# A fitted model's guesses for known or invented materials (not first-principles results)

We ran ML-r²SCAN on a-Ga2O3-TiO2-Sc2O3 (molar ratio 66.7:24.6:8.8) (remark: a learned potential made the glass) and found that its estimated gap with tail states is 3.3 eV.